Estimates, from a fitted model

Columns: ML-estimated bandgap [eV]; ML-estimated formation enthalpy [eV atom⁻¹]
La1.8Sm0.2CuO4: 1.9, -2.97
AsBa2MnO3Sc: 1.0, -2.64
Zn0.51Cd0.49O: 2.7, -1.53
Bi8Br9FeSe: 0.8, -0.55
CsZr0.3W1.7O6 (space group #227): 3.5, -2.43
Mg0.04Cd0.96S: 2.5, -0.81
Zn3As0.9P1.1: 1.0, -0.32
CaI4O12Pd: 1.9, -0.74